compound & symmetry & system & theory & remark & result \\
\hline
FeGeMoO₆ & No. 102 & for T = 300 K & ML-r2SCAN+U & - & isotopically pure κ_ph 14.3 W/mK \\
Ni₅FeGeO₈ & No. 71 & - & ML-hybrid DFT (HSE06) & - & formation energy from the elements -1.47 eV atom⁻¹ \\
monolayer h-BN/In (101) & - & - & ML-r2SCAN+rVV10 & - & work of separation without relaxation 0.30 J/m2 \\
amorphous SiO₂/HfO₂ gate stack with 75% Te–25% Eu oxide dipole layer & - & - & ML-DFT (r2SCAN) & a learned potential made the glass; this method failed a lab check; the HfO2 is largely crystalline & threshold voltage shift ΔV_th -0.751 V \\
Cs₂Rb₃NaBiSb & No. 225 & strontium incorporated on the rubidium sublattice, at the defect's most favorable μ limit & ML-r2SCAN+rVV10 with HSE06 band edges & further charges may be stable & defect formation energy with E_F halfway between the VBM and CBM 0.13 eV \\
Sr₂Fe₂OSe₂F₂ & No. 139 & - & ML-r2SCAN and HSE06 & - & static dielectric constant 14.8 \\
junction between AlAs and Cd₀.₁₂₅Mg₀.₈₇₅S₀.₃₁₂₅Se₀.₆₈₇₅, coherently strained to (001)-oriented AlP₀.₃₁₂₅Sb₀.₆₈₇₅ & - & - & ML-HSE06 + SOC & this method failed a lab check & conduction band discontinuity ΔE_c (positive if higher in Cd₀.₁₂₅Mg₀.₈₇₅S₀.₃₁₂₅Se₀.₆₈₇₅) 0.09 eV \\
Bi₃Ir/amorphous HfO₂ & - & - & ML-DFT (r2SCAN) & a learned potential made the glass & ideal work of separation with unrelaxed surfaces 0.16 J/m2 \\